ML-r2SCAN meta-GGA gives cubic LiBe13 (space group #226) a formation energy from the elements of 0.01 eV atom⁻¹.